ML-DFT (r2SCAN) gives La₂Ir₃Ga (P6₃/mmc) an absorption cross section per unit volume of a small sphere in water from 700 to 1350 nm of 4.06 μm²/μm³.